compound & space group & case & functional & remark & result \\
\hline
amorphous Sc0.8Sm0.2O1.5 on GaN & - & - & ML-r2SCAN with hybrid band edges & a learned potential made the glass; this method failed a lab check; 4f levels left out & electron injection barrier 1.62 eV \\
Ca$_{3}$RuZr$_{2}$ & P6$_{3}$/mmc & (10$\bar{1}$0) surface & ML-r2SCAN meta-GGA & - & surface energy 0.63 J m-2 \\
NbS$_{2}$I$_{2}$ & P$\bar{1}$ & Hf$_\text{Nb}$ defect & an ML model of the study of a defect (r2SCAN+rVV10, against HSE06's band edges) & further charges may be stable & ΔH$_{f}$ of the defect at E$_{F}$ = E$_{VBM}$ + E$_{g}$/2 in its most favorable growth limit 0.37 eV \\
Ti2Ga9 & P21/c & (20-1) surface & ML-r2SCAN meta-GGA & - & surface energy 1.04 J m-2 \\